Estimated by a model fitted to DFT

[ML-predicted r2SCAN+rVV10] film of I4/mcm Mo₅Si₃(100) on P4/nmm HfSiS(001): work of separation = 2 J m-2
[ML-predicted r2SCAN+rVV10] film of P6₃/mmc ZrNi₃(0001) on F4̄3m AlSb(111)B (remark: this method failed a lab check: work of separation): work of separation = 2.23 J m-2
[ML-predicted r2SCAN+rVV10] Li(110)/TaSi₂(0001) (remark: this method has passed no lab check, and failed one on pairs that react): work of separation = 2.12 J m-2
[ML-predicted r2SCAN+rVV10] film of Pnma LaScO₃(100) on F4̄3m YPtSb(110): work of separation = 1.12 J m-2
[ML-predicted r2SCAN+rVV10] film of Fm3̄m YP(100) on Pnma PtSi(011): work of separation = 1.38 J m-2
[ML-predicted r2SCAN+rVV10] film of Fm3̄m Ag(100) on P6₃/mmc PtSb(101̄0): work of separation = 1.4 J m-2
[ML-predicted r2SCAN+rVV10] film of P6₃/mmc WB₂(0001) on P6₃/mmc Ta₂GaC(0001): work of separation = 6.68 J m-2
[ML-predicted r2SCAN+rVV10] R3m MoS2(0001) on R-3 ZnPdF6(0001): work of separation = 0.42 J m-2
[ML-predicted r2SCAN+rVV10] film of P2₁3 CoSi(100) on P6₃/mmc Ru₂B₃(101̄0): work of separation = 3.88 J m-2
[ML-predicted r2SCAN+rVV10] film of C2/m Pt₃Si(110) on P3̄m1 Ag₂F(011̄1): work of separation = 1.97 J m-2
[ML-predicted r2SCAN+rVV10] film of R3̄m Bi₂Te₂Se(0001) on F4̄3m ZnS(111)A: work of separation = 0.26 J m-2
[ML-predicted r2SCAN+rVV10] film of Pmmn Ag₃Sn(100) on Cmcm Nb₂B₃(010): work of separation = 2.79 J m-2
[ML-predicted r2SCAN+rVV10] I-42m Cu2ZnGeSe4(103) on Pm-3m CsCl(110): work of separation = 0.33 J m-2
[ML-predicted r2SCAN+rVV10] Be(0001)/TiSi(001) (remark: this method has passed no lab check, and failed one on pairs that react): work of separation = 2.46 J m-2
[ML-predicted r2SCAN+rVV10] film of I4̄ Cu₂ZnSnS₄(100) on P6₃mc GaN(101̄0): work of separation = 0.92 J m-2
[ML-predicted r2SCAN+rVV10] film of R3̄c AlF₃(101̄4) on Pmc2₁ ScAlN₂(010) [wurtzite (10-10)]: work of separation = 2.49 J m-2
[ML-predicted r2SCAN+rVV10] film of Pmmn Cu₃Sn(100) on C2/m SrBi₂O₄(100) (remark: this method failed a lab check: work of separation): work of separation = 0.41 J m-2
[ML-predicted r2SCAN+rVV10] Cu₃Au(111)/MgB₂(101̄1) (remark: this method has passed no lab check, and failed one on pairs that react): work of separation = 2.68 J m-2
[ML-predicted r2SCAN+rVV10] film of P4/nmm CuMnAs(100) on Fm3̄m NiSi₂(111): work of separation = 2.43 J m-2
[ML-predicted r2SCAN+rVV10] film of Pnma Co₂Si(100) on F4̄3m BAs(110) (remark: this method failed a lab check: work of separation): work of separation = 3.16 J m-2
[ML-predicted r2SCAN+rVV10] I4/mcm Co2B(101) on P42/mnm MoO2(001): work of separation = 2.18 J m-2
[ML-predicted r2SCAN+rVV10] film of P2₁/m NbSe₃(001) on 4H SiC(112̄0) (remark: this method failed a lab check: work of separation): work of separation = 0.89 J m-2
[ML-predicted r2SCAN+rVV10] film of Pnma Pt₃Ge₂(001) on P4/mmm MnPt(110): work of separation = 2.72 J m-2
[ML-predicted r2SCAN+rVV10] film of P6₃/mmc NbSe₂(0001) on P4/mbm YB₄(100): work of separation = 1.51 J m-2